ML estimates for known or invented materials

[ML-r²SCAN+rVV10 with HSE06 band edges] Cd(0001)–1L WS2 interface (remark: this method failed a lab check): barrier height ΦBn = 0.32 eV
[ML-r²SCAN+rVV10 with HSE06 band edges] monolayer MoSi2N4 on Sn(101) (remark: this method failed a lab check): barrier height ΦBn = 0.44 eV
[ML-r²SCAN+rVV10 with HSE06 band edges] HfSiS–1L WSSe (S side down) interface (remark: this method failed a lab check): barrier height ΦBn = 0.79 eV
[ML-r²SCAN+rVV10 with HSE06 band edges] RhTe2–1L Bi2Se3 interface (remark: this method failed a lab check): barrier height ΦBn = -0.38 eV
[ML-r²SCAN+rVV10 with HSE06 band edges] PdBi2–1L PtS2 interface (remark: this method failed a lab check): barrier height ΦBn = 0.61 eV
[ML-r²SCAN+rVV10 with HSE06 band edges] CoSi2(111)–1L ZrSe2 interface (remark: this method failed a lab check): barrier height ΦBn = 0.30 eV
[ML-r²SCAN+rVV10 with HSE06 band edges] monolayer MoS2 on Pt(100) (remark: this method failed a lab check): barrier height ΦBn = 0.91 eV
[ML-r²SCAN+rVV10 with HSE06 band edges] IrO2(110)–1L Bi2Se3 interface (remark: this method failed a lab check): barrier height ΦBn = -0.23 eV
[ML-r²SCAN+rVV10 with HSE06 band edges] ZrN(100)–1L SnSe2 interface (remark: this method failed a lab check): barrier height ΦBn = 0.00 eV
[ML-r²SCAN+rVV10 with HSE06 band edges] TiS2–1L WSi2N4 interface (remark: this method failed a lab check): barrier height ΦBn = 2.38 eV
[ML-r²SCAN+rVV10 with HSE06 band edges] NbSe2–1L GeS interface (remark: this method failed a lab check): barrier height ΦBn = 2.14 eV
[ML-r²SCAN+rVV10 with HSE06 band edges] TiTe2–1L GeSe interface (remark: this method failed a lab check): barrier height ΦBn = 1.62 eV
[ML-r²SCAN+rVV10 with HSE06 band edges] monolayer HfSe2 on Cu(100) (remark: this method failed a lab check): barrier height ΦBn = 0.20 eV
[ML-r²SCAN+rVV10 with HSE06 band edges] monolayer MoSSe (Se side down) on TiC(100) (remark: this method failed a lab check): barrier height ΦBn = 0.93 eV
[ML-r²SCAN+rVV10 with HSE06 band edges] monolayer BiOI on PdBi2 (remark: this method failed a lab check): barrier height ΦBn = -0.48 eV
[ML-r²SCAN+rVV10 with HSE06 band edges] Cu(100)–1L BiOCl interface (remark: this method failed a lab check): barrier height ΦBn = -0.37 eV
[ML-r²SCAN+rVV10 with HSE06 band edges] monolayer WSSe (Se side down) on Ru(10-10) (remark: this method failed a lab check): barrier height ΦBn = 1.00 eV
[ML-r²SCAN+rVV10 with HSE06 band edges] Nb2CS2–1L GeS interface (remark: this method failed a lab check): barrier height ΦBn = 2.15 eV
[ML-r²SCAN+rVV10 with HSE06 band edges] monolayer PtTe2 on Ru(11-20) (remark: this method failed a lab check): barrier height ΦBn = 1.21 eV
[ML-r²SCAN+rVV10 with HSE06 band edges] Rh(100)–1L PdSe2 interface (remark: this method failed a lab check): barrier height ΦBn = 0.97 eV
[ML-r²SCAN+rVV10 with HSE06 band edges] Cd(0001)–1L GaSe interface (remark: this method failed a lab check): barrier height ΦBn = 0.51 eV
[ML-r²SCAN+rVV10 with HSE06 band edges] monolayer WS2 on Cu(100) (remark: this method failed a lab check): barrier height ΦBn = 0.64 eV
[ML-r²SCAN+rVV10 with HSE06 band edges] Pd(100)–1L GaS interface (remark: this method failed a lab check): barrier height ΦBn = 1.15 eV
[ML-r²SCAN+rVV10 with HSE06 band edges] Ru(11-20)–1L α-In2Se3 (tetrahedral In down) interface (remark: this method failed a lab check): barrier height ΦBn = 0.27 eV
[ML-r²SCAN+rVV10 with HSE06 band edges] monolayer SnS on Ni(111) (remark: this method failed a lab check): barrier height ΦBn = 0.77 eV
[ML-r²SCAN+rVV10 with HSE06 band edges] AuIn2(111)–1L PtSe2 interface (remark: this method failed a lab check): barrier height ΦBn = 0.75 eV
[ML-r²SCAN+rVV10 with HSE06 band edges] monolayer BiOI on Ta(111) (remark: this method failed a lab check): barrier height ΦBn = -0.69 eV
[ML-r²SCAN+rVV10 with HSE06 band edges] Cd(10-10)–1L BiOBr interface (remark: this method failed a lab check): barrier height ΦBn = -0.39 eV
[ML-r²SCAN+rVV10 with HSE06 band edges] monolayer BiOBr on TiS2 (remark: this method failed a lab check): barrier height ΦBn = 1.07 eV
[ML-r²SCAN+rVV10 with HSE06 band edges] monolayer MoTe2 on VSe2 (remark: this method failed a lab check): barrier height ΦBn = 1.18 eV
[ML-r²SCAN+rVV10 with HSE06 band edges] NbS2–1L PtTe2 interface (remark: this method failed a lab check): barrier height ΦBn = 1.03 eV
[ML-r²SCAN+rVV10 with HSE06 band edges] Rh(111)–1L BiOCl interface (remark: this method failed a lab check): barrier height ΦBn = -0.11 eV